Surrogate-model predictions

| Formula | Symmetry | System | Theory | Remark | Result |
|---|---|---|---|---|---|
| beta-Ga2O3 | C2/m | extra, interstitial manganese atom beside substitutional magnesium on the gallium sublattice | ML-HSE06 | - | binding energy associated with Mg_Ga(-1) + Mn_i(+2) → Mg_Ga–Mn_i(+1) 1.12 eV |
| bixbyite In2O3 | Ia-3 | Al atom occupying an In site next to Fe at an In site | estimated HSE06 | shallow levels aren't counted | 0/-1 ionization level above the VBM 2.51 eV |
| diamond cubic Si | Fd-3m | As on Si's site next to interstitial vanadium (V, which isn't a vacancy) | surrogate DFT-HSE06 | - | binding energy Eb for EF at the CBM (> 0 is attractive) 0.49 eV |
| 4H-SiC | P63mc | complex of substitutional Be on the C sublattice and a Cl atom at an interstitial site | estimated HSE06 | - | binding energy associated with Be_C(+1) + Cl_i(+1) → Be_C–Cl_i(+2) 2.04 eV |
| zinc-blende SiGe | - | Ga_Si substitutional defect adjacent to Sr at a site normally held by Si, an ordered alloy | ML-HSE06 | shallow levels aren't counted | 0/-1 thermodynamic level (from VBM) 0.15 eV |
| anatase TiO2 | I41/amd | I_O-Mn_i pair | ML-predicted HSE06 | - | binding energy (positive if they attract) (I_O(+1) + Mn_i(+4) → I_O–Mn_i(+5)) -0.59 eV |
| monoclinic ZrO2 | P21/c | V_Zr-V_Zr pair | surrogate HSE06 | shallow levels aren't counted | depth of the -6/-8 level below the CBM 2.48 eV |
| diamond-cubic Ge | - | extra, interstitial Fe atom beside Sb on the Ge site | surrogate HSE06 | - | binding energy at E_F = mid-gap -0.08 eV |
| wurtzite GaN | P63mc | S on N's site next to Y on Ga's site | estimated HSE06 | - | binding energy (attraction positive) for S_N(+1) + Y_Ga(0) → S_N–Y_Ga(+1) -0.15 eV |
| HfZrO4 | Pc | La_Zr-Be_i complex, an ordered alloy | ML-estimated HSE06 | - | binding energy (positive if they attract) (La_Zr(0) + Be_i(+2) → La_Zr–Be_i(+2)) 0.25 eV |
| cubic GaAs | - | tantalum at a gallium site next to interstitial beryllium | surrogate HSE06 | shallow levels aren't counted | position of the +2/0 level above the VBM 1 eV |
| CuAu-I ordered InGaAs2 | P-4m2 | O_As-Te_As pair, an ordered alloy | ML-HSE06 | shallow levels aren't counted | +2/0 thermodynamic level (from VBM) 0.53 eV |
| LiTaO3 | R3c | interstitially diffusing Au in charge state +3, rhombohedral | ML-estimated HSE06 | - | kinetic barrier to long-range diffusion 2.23 eV |
| α-Al2O3 | - | Be atom occupying an Al site paired with Nb replacing an Al atom | surrogate HSE06 | - | charge-conserving binding energy for Be_Al(-1) + Nb_Al(0) → Be_Al–Nb_Al(-1) 0.25 eV |
| Y2O3 | - | +3 state of interstitial Co atoms, bixbyite | estimated HSE06 | - | migration enthalpy 1.61 eV |
| 2H-MoS2 | - | N_i interstitial beside a Cl interstitial | estimated HSE06 | - | binding energy, neutral complex from neutral partners 1.53 eV |
| C | Fd-3m | single Fe interstitial next to an empty C lattice site | ML-HSE06 | - | pair binding energy at total charge -1 7.22 eV |
| WS2 | P63/mmc | La migration by the interstitial mechanism, bulk 2H, charge +3 | ML-r2SCAN | - | kinetic barrier to long-range diffusion 1.52 eV |
| zinc-blende InP | - | Ti substituting for In with a single P atom replacing In as its nearest neighbour | ML-estimated HSE06 | shallow levels aren't counted | +3/+2 charge-state transition energy above the VBM 0.44 eV |
| AlN | - | +3 state of interstitially diffusing Sb, wurtzite | ML-predicted r2SCAN | - | migration enthalpy 2.03 eV |
| wurtzite ZnO | - | Be substituting for Zn next to C substituting for O | estimated HSE06 | shallow levels aren't counted | transition level above valence band (+4/+2) 0.68 eV |
| Cu2O | Pn-3m | Ba_Cu-I_O pair | estimated HSE06 | - | binding energy (positive if they attract) (between neutral defects) 1.52 eV |
| Si3N4 | - | vacancy-assisted Te on N sites (with V_N) in the 0 charge state, β-phase | ML-predicted r2SCAN | - | migration enthalpy 5.17 eV |
| monoclinic HfO2 | - | Sn on Hf's site next to interstitial N | surrogate HSE06 | shallow levels aren't counted | ε(+3/+2) above the valence band maximum 1.19 eV |